# Approximate values from a learned model (not simulated directly)

When a tetragonal WSi2(001) contact to tetragonal HfGeO4(001) is calculated with ML-r2SCAN+rVV10 with HSE06 band edges (remark: this method failed a lab check), the Schottky barrier height for electrons is 1.30 eV.
We ran ML-r2SCAN+rVV10 with HSE06 band edges on a hexagonal Ti2AlN(0001) contact to orthorhombic Sc2S3(001) (remark: this method failed a lab check) and found that its Schottky barrier height for electrons is 0.11 eV.
We ran ML-r2SCAN+rVV10 with HSE06 band edges on a hexagonal LaGa2(10-11) contact to rhombohedral TeO3(11-20) (remark: this method failed a lab check) and found that its Schottky barrier height for electrons is -0.40 eV.
We ran ML-r2SCAN+rVV10 with HSE06 band edges on a tetragonal Ti4O5(100) contact to hexagonal SrAgP(10-10) (remark: this method failed a lab check) and found that its Schottky barrier height for electrons is 0.63 eV.